Estimates, from a fitted model

Columns: ML-estimated thermal conductivity [W/(cm K)]; ML-estimated Debye temperature [K]; ML-estimated highest phonon frequency [cm⁻¹]; ML-estimated atomic volume Ω [Å³]; ML-estimated Young's modulus [GPa]
RbSe 0.0084 150 221 39.7 19.3
Cs3Na6InI12 0.00351 109 182 42.6 12.6
Li2YLaF8 0.0376 395 471 12.44 88
FeAsSe3 0.0313 202 313 22.7 43.5
P6222 Mn2Mo 0.099 447 318 13.03 256
MnAs2 0.0477 352 282 17.56 129
NbNiSb 0.077 298 247 17.70 157
TiIn2S4 0.0097 243 384 22.2 51
MgSiS0.06N1.94Yb0.02O0.03 0.159 838 1001 11.06 252
Sn3GeTe4 0.0114 180 104 30.8 43.4
I4/mcm KZn2Cl5 0.0094 189 351 26.6 20.8
Cs3Bi7O12 0.0105 172 632 21.1 41.5
HoCd4P12 0.0189 312 459 21.0 84
Sr2La2NiTe2O12 0.0206 414 736 13.23 151
PIF6 0.0128 164 909 17.19 15.1
Cs3NbS4 0.0082 142 446 35.9 17.9
LiBeBi 0.084 295 444 18.60 87
W3Se4S2 0.287 244 414 19.53 94
Eu1.94Fe0.06CN2Cl2 0.0214 228 1332 20.3 46.5
CrHg3O6 0.0150 185 893 15.45 41.0
Im-3 LaFe4Cu12 0.193 318 283 13.40 129
KNdPt4 0.154 238 221 19.24 153
Mg2Ta4Te13 0.0143 166 254 28.1 45.9
CaVSe3 0.0076 226 299 22.4 56
C2/c BaH4SO6 0.0114 291 2920 11.45 32.5
CaAg0.5Cu1.5S2 0.0113 298 316 18.25 83
P-1 BaSbTe0.08Se1.92F 0.0081 174 332 27.3 36.1
Lu2Pd2O7 0.0498 420 677 11.30 240
Eu3InSb3 0.0106 184 167 32.8 56
Pmn21 Ni2S3Fe5CH6O21 0.0210 448 2485 10.29 83
MgSiN2Yb0.0198Ca0.0002O0.03 0.191 873 998 10.73 271
InGeCl3 0.0074 138 381 29.0 14.5